| Compound | Space group | Method | Total intensity of the IR-active modes [km/mol] |
|---|---|---|---|
| lithium hexafluoroarsenate | R$\bar{3}$ | ML-r2SCAN and HSE06 | 1996 |